Output of a DFT surrogate for real and hypothetical materials (not calculations).

When O migration by the interstitial mechanism in ScTiO3 (Pnma) (charge: -2, path: the easiest) is calculated with ML-r²SCAN+U on a learned potential's paths, the diffusion energy barrier is 0.4 eV.

When strontium vacancy hopping in monoclinic Sr$_{2}$MgO$_{6}$H$_{6}$ (P2$_{1}$/c, #14) (ion charge: 2, path: the easiest) is calculated with ML-r²SCAN+rVV10 on a learned potential's paths, the diffusion energy barrier is 1.8 eV.

We ran ML-r²SCAN on a learned potential's paths on lanthanum vacancy hopping in cubic lanthanum tin oxide La$_{2}$Sn$_{2}$O$_{7}$ (Fd$\bar{3}$m, #227) (ion charge: 3, path: the easiest) and found that its diffusion energy barrier is 2.9 eV.

When copper vacancy hopping in orthorhombic barium yttrium copper oxide BaYCuO$_{3}$ (Pnma, #62) (ion charge: -1, path: the easiest) is calculated with ML-r²SCAN+rVV10 on a learned potential's paths, the diffusion energy barrier is 1.6 eV.

When palladium interstitial migration in tetragonal intermetallic Hf$_{3}$Pd$_{12}$Zn (P4/mmm, #123) (path: the easiest) is calculated with ML-r²SCAN on a learned potential's paths, the diffusion energy barrier is 0.3 eV.

We ran ML-HSE06 on a learned potential's paths on indium vacancy hopping in tetragonal ordered Ga$_{0.5}$In$_{0.5}$P (I$\bar{4}$2d, #122) (ion charge: 3, path: the easiest) and found that its diffusion energy barrier is 1.7 eV.

When Cr migration by the vacancy mechanism in Cr3Ge (Pm-3m) (path: the easiest) is calculated with ML-r²SCAN on a learned potential's paths, the diffusion energy barrier is 1.0 eV.

We ran ML-r²SCAN+rVV10 on a learned potential's paths on cadmium interstitial migration in monoclinic mercury cadmium sulfide Hg$_{2}$CdS$_{3}$ (Cc, #9) (ion charge: 2, path: the easiest) and found that its diffusion energy barrier is 0.4 eV.

When Se migration by the vacancy mechanism in VSe2 (P63/mmc) (charge: -2, path: the easiest) is calculated with ML-r²SCAN+rVV10 on a learned potential's paths, the diffusion energy barrier is 1.3 eV.

When selenium vacancy hopping in hexagonal cesium erbium thorium selenide Cs$_{7}$ErTh$_{3}$Se$_{11}$ (P6$_{3}$/mmc, #194) (ion charge: -2, path: the easiest) is calculated with ML-r²SCAN+rVV10 on a learned potential's paths, the diffusion energy barrier is 1.2 eV.

When silver vacancy hopping in tetragonal silver aluminum telluride AgAlTe$_{2}$ (P$\bar{4}$m2, #115) (ion charge: 1, path: the easiest) is calculated with ML-HSE06 on a learned potential's paths, the diffusion energy barrier is 0.4 eV.

We ran ML-HSE06 on a learned potential's paths on oxygen vacancy hopping in monoclinic TaHfONSe$_{2}$ (P2$_{1}$, #4) (ion charge: -2, path: the easiest) and found that its diffusion energy barrier is 1.4 eV.

We ran ML-r²SCAN on a learned potential's paths on O migration by the vacancy mechanism in Pb4MoHf3O12 (I4mm) (charge: -2, path: the easiest) and found that its diffusion energy barrier is 0.6 eV.

We ran ML-HSE06 on a learned potential's paths on silicon interstitial migration in hexagonal AlBeCuSi$_{2}$S$_{7}$ (P6$_{1}$, #169) (ion charge: 1, path: the easiest) and found that its diffusion energy barrier is 0.9 eV.

When aluminum interstitial migration in cubic Al (Fm$\bar{3}$m, #225) (path: the easiest) is calculated with ML-r²SCAN on a learned potential's paths, the diffusion energy barrier is 0.1 eV.

When hydrogen vacancy hopping in monoclinic NH$_{4}$EuS$_{2}$O$_{8}$ (P2$_{1}$/c, #14) (ion charge: 2, path: the easiest) is calculated with ML-r²SCAN on a learned potential's paths, the diffusion energy barrier is 0.7 eV.

When cesium vacancy hopping in monoclinic CsBe$_{2}$BO$_{3}$Br$_{2}$ (C2, #5) (ion charge: 1, path: the easiest) is calculated with ML-r²SCAN on a learned potential's paths, the diffusion energy barrier is 0.6 eV.

When Ag migration by the vacancy mechanism in ZnAg3 (P4/mmm) (path: the easiest) is calculated with ML-r²SCAN on a learned potential's paths, the diffusion energy barrier is 0.4 eV.

We ran ML-HSE06 on a learned potential's paths on barium vacancy hopping in orthorhombic barium niobium uranium oxide Ba$_{2}$Nb$_{2}$UO$_{10}$ (Pbca, #61) (ion charge: 2, path: the easiest) and found that its diffusion energy barrier is 1.5 eV.

When oxygen vacancy hopping in tetragonal lead thorium titanium oxide Pb$_{4}$ThTi$_{3}$O$_{12}$ (I4mm, #107) (ion charge: -2, path: the easiest) is calculated with ML-HSE06 on a learned potential's paths, the diffusion energy barrier is 0.5 eV.

When tin vacancy hopping in monoclinic SnMgP$_{2}$O$_{7}$ (P2$_{1}$/c, #14) (ion charge: 3, path: the easiest) is calculated with ML-r²SCAN on a learned potential's paths, the diffusion energy barrier is 1.5 eV.

When Eu migration by the interstitial mechanism in Eu4OCl6 (P63mc) (charge: 2, path: the easiest) is calculated with ML-HSE06 on a learned potential's paths, the diffusion energy barrier is 1.9 eV.

When rubidium vacancy hopping in hexagonal rubidium erbium sulfide RbErS$_{2}$ (P6$_{3}$/mmc, #194) (ion charge: 1, path: the easiest) is calculated with ML-HSE06 on a learned potential's paths, the diffusion energy barrier is 0.5 eV.

We ran ML-r²SCAN on a learned potential's paths on sulfur interstitial migration in monoclinic lanthanum cobalt iridium sulfide La$_{8}$Co$_{2}$Ir$_{2}$S$_{5}$ (C2/m, #12) (path: the easiest) and found that its diffusion energy barrier is 1.3 eV.